Q: What does ML-r²SCAN give for Sr5Fe3Ge3Pt in #38?
A: The mean interband ε2 from 800 to 2500 nm is 17.